Estimated by a model fitted to DFT

Crystal, Theory, Remark, Work of separation [J/m²]
cubic TaC (100)/hexagonal YCu5 (10-10) interface, ML-predicted r2SCAN+rVV10, -, 2.63
Fm-3m Au(110) on P63mc CuI(10-10), ML-predicted r2SCAN+rVV10, this method failed a lab check: work of separation, 1.1
Pd (001) on HfSi2 (101), ML-predicted r2SCAN+rVV10, "this method has passed no lab check, and failed one on pairs that react", 4.41
cubic TbHg (110)/Mn5Si3-type Ti5Si3 (10-10) interface, ML-predicted r2SCAN+rVV10, -, 3.05
orthorhombic YCrO3 (100)/pyrochlore Lu2Sn2O7 (110) interface, ML-predicted r2SCAN+rVV10, -, 1.49
Na (110) on CaO (001), ML-predicted r2SCAN+rVV10, this method failed a lab check: a work of adhesion's change between two substrates, 0.29
K (110) on MoO3 (100), ML-predicted r2SCAN+rVV10, this method failed a lab check: a work of adhesion's change between two substrates, 2.19
cubic PdCu3 (111)/hexagonal MoP (0001) interface, ML-predicted r2SCAN+rVV10, -, 4.02
Cmcm ScGe2(021) on Pm-3m LaPd3(110), ML-predicted r2SCAN+rVV10, -, 3.05
face-centered cubic Al (100)/orthorhombic Ru4Si3 (001) interface, ML-predicted r2SCAN+rVV10, -, 3.27
B2 LiTl (110)/hexagonal WC (10-11) interface, ML-predicted r2SCAN+rVV10, -, 2.26
orthorhombic Pd2B (101)/orthorhombic CaZrO3 (100) interface, ML-predicted r2SCAN+rVV10, this method failed a lab check: work of separation, 1.29
P63/mmc Ti3Al(10-10) on Fm-3m PbS(100), ML-predicted r2SCAN+rVV10, this method failed a lab check: work of separation, 2.69
hexagonal Zn (0001)/ζ-Fe2N-type W2C (010) interface, ML-predicted r2SCAN+rVV10, -, 3.2
TiSi2 (001) [Fddd]/SnSe (100) [Pnma] interface, ML-predicted r2SCAN+rVV10, this method failed a lab check: work of separation, 0.96
trigonal ZrTe2 (0001)/hexagonal Ta3AlC2 (0001) interface, ML-predicted r2SCAN+rVV10, -, 1.48